Rough figures, taken from calculations and perturbed at random

A magnesium–manganese defect pair (Mg_Ga–Mn_Ga) in wurtzite GaN [P63mc, No. 186] was studied in approximate HSE06, where its transition level above valence band (-1/-2) equals 2.44 eV. Within approximate HSE06, interstitial H next to interstitial H in HfSiO4 [I41/amd] is found to have a binding energy (positive if they attract) (between neutral defects) of 4.35 eV. Ca on Hf's site next to In on Hf's site in monoclinic HfO2 [P21/c] was studied in approximate HSE06 (remark: the host may rearrange around Ca_Hf–In_Hf(-1)), where its transition level above valence band (-1/-3) equals 1.4 eV. Within approximate HSE06, a carbon–germanium defect pair (C_Si–Ge_Si) in alpha-quartz O2Si is found to have a transition level above valence band (+1/0) of 0.36 eV.